* pyrochlore Mn$_{2}$In$_{2}$O$_{7}$: ML-r2SCAN+U and HSE06 intensity of the strongest IR band 5391 km/mol
* LaSc$_{3}$P$_{2}$ (Pmc2$_{1}$, orthorhombic): ML-r2SCAN meta-GGA width of the hyperbolic region 0.00 eV